Surrogate-model predictions

estimated HSE06 run on wurtzite GaN (#186), F_{i}–Y_{Ga} (remark: shallow levels aren't counted) finished: transition level above valence band (0/-1) = 0.63 eV
ML-HSE06 run on diamond cubic Si (Fd-3m), B on Si's site next to Pd on Si's site (remark: shallow levels aren't counted) finished: transition level above valence band (+1/0) = 0.31 eV
ML-estimated HSE06 run on monoclinic HfO2 (#14), Cu_{i}–Co_{i} (remark: shallow levels aren't counted) finished: transition level above valence band (+2/+1) = 3.87 eV
ML-estimated HSE06 run on wurtzite AlN (P63mc), P on Al's site next to Sn on Al's site (remark: shallow levels aren't counted) finished: transition level above valence band (+1/-1) = 4.28 eV
ML-estimated HSE06 run on cubic C (#227), Se_{C}–N_{C} (remark: shallow levels aren't counted) finished: transition level above valence band (+2/+1) = 0.68 eV
estimated HSE06 run on α-Al2O3 (R-3c), Ba on Al's site next to Cu on Al's site (remark: shallow levels aren't counted) finished: transition level above valence band (+2/+1) = 0.37 eV
ML-estimated HSE06 run on baddeleyite (ZrO2), Sn_{Zr}–Mg_{Zr} (remark: shallow levels aren't counted) finished: transition level above valence band (+1/0) = 0.67 eV
ML-estimated HSE06 run on wurtzite ZnO (P63mc), Si on Zn's site next to interstitial vanadium (V, which isn't a vacancy) (remark: shallow levels aren't counted) finished: transition level above valence band (+5/+4) = 0.56 eV
ML-HSE06 run on low quartz (SiO2), V_{Si}–Sn_{Si} (remark: shallow levels aren't counted) finished: transition level above valence band (0/-1) = 3.19 eV
estimated HSE06 run on rutile GeO2 (#136), Ni_{i}–V_{Ge} (remark: shallow levels aren't counted) finished: transition level above valence band (+1/0) = 0.95 eV
surrogate HSE06 run on 4H-SiC (P63mc), interstitial Fe next to interstitial vanadium (V, which isn't a vacancy) (remark: shallow levels aren't counted) finished: transition level above valence band (0/-1) = 3.04 eV
estimated HSE06 run on c-BN, B_{i}–F_{N} (remark: shallow levels aren't counted) finished: transition level above valence band (0/-1) = 4.48 eV